Estimates for ideal, clean interfaces

According to estimated r2SCAN+rVV10, 1T-PtTe2 (0001) deposited on cubic SrF2 (110) (remark: this method failed a lab check: work of separation) has a work of separation of 0.25 J/m². At the estimated r2SCAN+rVV10 level, P-421c Pd4S(110) on Pc Ag2ZnSiO4(010) (remark: this method failed a lab check: work of separation) shows a work of separation of 2.27 J/m². At the estimated r2SCAN+rVV10 level, B20 PdGa (111) deposited on CsCl-type HoHg (111) shows a work of separation of 3.09 J/m². According to estimated r2SCAN+rVV10, cubic CoSi (110) deposited on post-perovskite CaPtO3 (110) (remark: this method failed a lab check: work of separation) has a work of separation of 3.3 J/m². At the estimated r2SCAN+rVV10 level, delafossite PtCoO2 (11-20) deposited on tetragonal TeO2 (101) (remark: this method failed a lab check: work of separation) shows a work of separation of 1.41 J/m². According to estimated r2SCAN+rVV10, Tl (0001) bonded to Re-terminated ReB2 (0001) (remark: this method has passed no lab check, and failed one on pairs that react) has a work of separation of 2.12 J/m². At the estimated r2SCAN+rVV10 level, cubic Laves phase PrPt2 (110) deposited on tetragonal W5Si3 (110) shows a work of separation of 3.66 J/m². At the estimated r2SCAN+rVV10 level, cubic ScNiBi (110) deposited on β-Mg2Si (110) shows a work of separation of 2.03 J/m². At the estimated r2SCAN+rVV10 level, bcc Li (100) deposited on half-Heusler LiZnN (100) (remark: this method failed a lab check: work of separation) shows a work of separation of 1.47 J/m². According to estimated r2SCAN+rVV10, cubic SrHg (100) deposited on orthorhombic CoAsS (010) (remark: this method failed a lab check: work of separation) has a work of separation of 2.01 J/m². According to estimated r2SCAN+rVV10, orthorhombic FeAl3Si2 (100) deposited on trigonal Te (10-10) (remark: this method failed a lab check: work of separation) has a work of separation of 0.82 J/m². According to estimated r2SCAN+rVV10, monoclinic Pt6Si5 (001) deposited on cubic CoSi (111) has a work of separation of 3.87 J/m². According to estimated r2SCAN+rVV10, rhombohedral Pt3Te4 (0001) deposited on rhombohedral SrNiF6 (11-20) (remark: this method failed a lab check: work of separation) has a work of separation of 0.63 J/m². At the estimated r2SCAN+rVV10 level, P-6m2 MoP(10-11) on Pm-3m AuZn(100) shows a work of separation of 3.02 J/m². According to estimated r2SCAN+rVV10, P4/mbm V3B2(100) on Pm-3m Mg3NF3(100) (remark: this method failed a lab check: work of separation) has a work of separation of 2.25 J/m². According to estimated r2SCAN+rVV10, cubic BeS (110) deposited on cubic AlSb (110) has a work of separation of 0.24 J/m². According to estimated r2SCAN+rVV10, CsCl-type HoHg (100) deposited on orthorhombic ZnSb (100) (remark: this method failed a lab check: work of separation) has a work of separation of 2.17 J/m². According to estimated r2SCAN+rVV10, orthorhombic YGe3 (010) deposited on tetragonal TiAl (001) has a work of separation of 5.34 J/m². According to estimated r2SCAN+rVV10, C40 NbGe2 (10-11) deposited on hexagonal Ru (0001) has a work of separation of 3.86 J/m². According to estimated r2SCAN+rVV10, F-43m CuCl(110) on F-43m NbFeSb(110) has a work of separation of 1.39 J/m². According to estimated r2SCAN+rVV10, Rh (001) bonded to α-silicon nitride-structured Si3N4 (0001) (remark: this method failed its lab check) has a work of separation of 2.57 J/m². At the estimated r2SCAN+rVV10 level, Ir (001) bonded to tungsten carbide-structured TaN (10−10) (remark: this method has passed no lab check, and failed one on pairs that react) shows a work of separation of 3.15 J/m². At the estimated r2SCAN+rVV10 level, F-43m BP(110) on Pnma NdGaO3(100) shows a work of separation of 2.1 J/m². At the estimated r2SCAN+rVV10 level, P6/mmm SrAg5(0001) on Fd-3m LaNi2(111) shows a work of separation of 1.94 J/m².